1. amorphous Sc0.8Sm0.2O1.5 on Si: ML-r2SCAN with hybrid band edges (remark: a learned potential made the glass; this method failed a lab check; 4f levels left out) conduction band offset (barrier for electrons) 1.64 eV
2. a-SiO2-MgO-GeO2 (32 mol% MgO and 8 mol% GeO2, balance SiO2): ML-r2SCAN+rVV10 (remark: a learned potential made the glass) elastic modulus 80 GPa
3. Pa-3 MgTe2(110) on Cmcm MgTi2O5(001): ML-r2SCAN+rVV10 with HSE06 band edges barrier height for holes going from MgTe2 to MgTi2O5 3.03 eV
4. Ca2In on β-Ga2O3(010): ML-r2SCAN with HSE06 band edges (remark: this method failed a lab check) Φ_Bn 0.25 eV
5. AgAuCr4Se8 (C2): ML-r²SCAN (remark: without LO-TO splitting) highest Γ-point phonon frequency 270 cm^-1
6. TlBiTiSnO6 (#160): ML-r2SCANh electronic contribution to the dielectric constant 5.60
7. In6IrO12 (R-3), O migration by the vacancy mechanism, charge: -2, path: the easiest: ML-r2SCAN on a learned potential's paths migration barrier E_m 1.00 eV
8. amorphous Si54Hf27Ge19 oxide: ML-r2SCAN+rVV10 (remark: a learned potential made the glass) elastic modulus 70 GPa
9. Pb2Mg2CrO9 (I4mm): ML-HSE estimated electronic band gap 2.25 eV
10. CsInGe2O6 (C2/c): ML-r²SCAN bulk modulus B_0 93 GPa
11. Sc4ZrZn5 (P-6m2): ML-r²SCAN plasma frequency ω_p 2.95 eV
12. amorphous HfO2/crystalline MgAlN2 interface, with 2 O/nm² at the interface: ML-r²SCAN (remark: a learned potential made the glass; this method failed a lab check) metal gate effective work function 3.88 eV
13. junction between Ca0.5Pb0.5Zr0.5Hf0.5O3 and SrSnO3, strained to KTaO3 (001): an ML model of a dielectric-dependent hybrid+SOC (remark: this method failed a lab check) barrier height for electrons going from Ca0.5Pb0.5Zr0.5Hf0.5O3 to SrSnO3 -1.73 eV
14. HgTiO3 (#38), (011) facet: ML-r2SCAN+rVV10 surface formation energy 1.06 J m-2
15. Li3Ni4SbO8 (#12): ML-r2SCAN+U electron effective mass m* 0.68 mₑ
16. NbSbO5 (#5), neutral O-site vacancy (V_O), μ_O at the O-rich limit: ML-HSE ΔE_f 2.44 eV